Machine-learning estimates for known or invented materials (not calculations)

At the ML-r2SCAN with HSE06 band edges level, the GdB₂/AlGaN₂(000-1) interface (remark: this method failed a lab check; 4f levels left out) shows an n-type barrier height of 0.85 eV.
At the ML-r2SCAN with HSE06 band edges level, the NbAu₂/AlAs(001) interface (remark: this method failed a lab check) shows an n-type barrier height of 0.96 eV.
According to ML-r2SCAN with HSE06 band edges, the VPt/Si(110) interface, with Ga segregated at the interface (remark: this method failed a lab check) has an n-type barrier height of 0.68 eV.
At the ML-r2SCAN with HSE06 band edges level, the ErPt₂/ZnO(10-10) interface (remark: this method failed a lab check; 4f levels left out) shows an n-type barrier height of -0.25 eV.
According to ML-r2SCAN with HSE06 band edges, the NbN/SiGe(001) interface (remark: this method failed a lab check) has an n-type barrier height of 0.86 eV.
According to ML-r2SCAN with HSE06 band edges, the TaB/InAlAs₂(110) interface (remark: this method failed a lab check) has an n-type barrier height of 0.45 eV.
At the ML-r2SCAN with HSE06 band edges level, the TiPt₈/H-terminated diamond(111) interface (remark: this method failed a lab check) shows an n-type barrier height of 4.76 eV.
According to ML-r2SCAN with HSE06 band edges, the MoNi₃/GaN(10-10) interface (remark: this method failed a lab check) has an n-type barrier height of 1.06 eV.
According to ML-r2SCAN with HSE06 band edges, the ScAs/GaN(0001) interface (remark: this method failed a lab check) has an n-type barrier height of 1.01 eV.
According to ML-r2SCAN with HSE06 band edges, the Ti₂In₅/c-BN(110) interface (remark: this method failed a lab check) has an n-type barrier height of 2.77 eV.
According to ML-r2SCAN with HSE06 band edges, Ti5Si3 on GaN(0001) (remark: this method failed a lab check) has an n-type barrier height of 0.25 eV.
At the ML-r2SCAN with HSE06 band edges level, Zr3Ir on O-terminated diamond(001) (remark: this method failed a lab check) shows an n-type barrier height of 3.29 eV.
According to ML-r2SCAN with HSE06 band edges, the ZrRu₂/InAlAs₂(110) interface (remark: this method failed a lab check) has an n-type barrier height of 0.39 eV.
At the ML-r2SCAN with HSE06 band edges level, Nb3Ir on β-Ga2O3(100) (remark: this method failed a lab check) shows an n-type barrier height of 0.27 eV.
According to ML-r2SCAN with HSE06 band edges, the PtSb/Si(111) interface, with Sn segregated at the interface (remark: this method failed a lab check) has an n-type barrier height of 0.67 eV.
According to ML-r2SCAN with HSE06 band edges, the YNi/Ge(111) interface (remark: this method failed a lab check) has an n-type barrier height of 0.43 eV.